Estimates, from a fitted model

Columns: ML-estimated volume per atom [Å³]; ML-estimated hardness H [HV]
Rb3SbSe4 = 36 73
Te10O29 = 11.4 1042
Ho4IrMg = 26 306
sodium hexafluorohafnate(IV) (Na2HfF6) = 13.3 195
Er7ReTe2Pd2Rh2 = 22 403
PrBCu = 17.0 651
Cs2BeGa2P4Se15 = 28 219
K3MgH5 = 18.2 167